According to ML-r²SCAN, CaScGaS₄ (calcium scandium gallium sulfide) (Imma) has a V/N of 21.8 Å³ per atom. According to ML-r²SCAN, Na₂SnP₂ (sodium tin phosphide) (Ibam) has a tensile modulus of 28.6 GPa. According to ML-r2SCAN+rVV10 and r2SCAN, Y₃Mg₂TiS₈ (yttrium magnesium titanium sulfide) (R3c) has a longitudinal piezoelectric d constant maximised over direction of 5.0 pC/N. At the ML-r2SCAN+U level, Co8I4Br9Cl3 (C2) shows a tensile modulus of 24.0 GPa. At the ML-r²SCAN level, Ca2Ga3Rh (P4mm) shows a magnetic moment per atom of 0.001 μ_B/atom. At the ML-r2SCAN+rVV10 and r2SCAN level, BaLi2HfS4 (I222) shows a longitudinal piezoelectric g constant maximised over direction of 53 mV m/N. At the ML-r2SCAN+rVV10 level, Cs₂Sc₂HfSe₆ (cesium scandium hafnium selenide) (C2/m) shows an electron DOS mass mde of 1.51 m_e. According to ML-r²SCAN, ZrIr₂Au intermetallic (P4/mmm) has a bulk resistivity × electron mean free path of 11.7 ×10⁻¹⁶ Ω m². According to ML-r²SCAN, Ca2YAgTe5 (Pnma) has a band-gap shift per unit pressure of -27 meV/GPa. At the ML-r²SCAN level, HfTeO₅ (C2/c) shows a tensile modulus of 276 GPa. According to ML-HSE, BaCuW₂S₈ (barium copper tungsten sulfide) (P1̄) has an estimated Eg^dir of 0.93 eV. According to ML-r2SCAN+U, MnSnO4 (I-4m2) has a phonon free energy Fph(100 K) of 71.3 meV/atom. At the ML-r2SCAN+U level, Rb₃Hf₂U₃Tl₆V₂Br₃₀ (P2₁/c) shows an energy advantage of parallel spin alignment over the best alternative arrangement of -1 meV per magnetic atom. According to ML-r²SCAN, YMg₆Ga₃Mo₂N₁₂ (P2₁3) has an integrated molar absorption coefficient of the strongest IR band of 5965 km/mol. At the ML-r²SCAN level, B2AsP (P-4m2) (at 300 K) shows a frequency at 50% cumulative lattice thermal conductivity of 134 cm-1. At the ML-r²SCAN level, the (011) surface of Ba₄Ni₂As₄P₂O₂₁ (Imma) shows an offset of occupied surface levels above the VB edge of 0.258 eV. At the ML-r2SCAN+rVV10 shifted to the HSE06 gap level, rubidium lead trichloride (RbPbCl₃) (Pm3̄m) shows an estimated E_onset − Eg of 0.055 eV. At the ML-r²SCAN level, LaGa6Sn4 (P212121) shows a C13 of 38 GPa. At the ML-r2SCAN+rVV10 level, the cubic BaNbO₃(111)/cubic Cu(110) interface shows a contact potential difference of -0.49 eV. At the ML-r²SCAN level, TaV₂Ge₂C₂ (P3̄m1) shows an interband imaginary permittivity ε″ at 1.25 eV of 30.8. According to ML-r2SCAN shifted to the HSE06 gap, Sr₃TiSbF₇ (P6̄m2) has a refractive index at 589 nm (E ⊥ c) of 2.30. At the ML-r2SCAN+rVV10 level, a-WSbSeS (atomic ratio W:Sb:Se:S = 36:24:13:27) (remark: a learned potential made the glass) shows an average nearest-neighbor bond length of 2.592 angstrom. At the ML-r²SCAN level, Y₃Ta₉InN₄ (yttrium tantalum indium nitride) (Im3̄) shows a zero-point energy of 41.6 meV/atom. At the ML-r2SCAN+rVV10 level, Fr₂AcScTe₄ (francium actinium scandium telluride) (P2/m) shows an energy of the next conduction band above the lowest one of 0.14 eV.